Machine-learning estimates for real and hypothetical materials

- barium titanium copper fluoride Ba2TiCu2F14 (P-3): ML-r2SCAN meta-GGA (remark: without LO-TO splitting) maximum zone-center phonon frequency (no LO-TO splitting) 639 cm^-1
- zinc vanadium oxide ZnV2O6 (C2/c): ML-r2SCAN+U (remark: without LO-TO splitting) maximum zone-center phonon frequency (no LO-TO splitting) 997 cm^-1
- WMo2Se6 (P-6m2): ML-r2SCAN+rVV10 (remark: without LO-TO splitting) maximum zone-center phonon frequency (no LO-TO splitting) 361 cm^-1
- rubidium manganese iron oxide Rb7Mn2Fe2O11 (Cm): ML-HSE06 hybrid DFT (remark: without LO-TO splitting) maximum zone-center phonon frequency (no LO-TO splitting) 829 cm^-1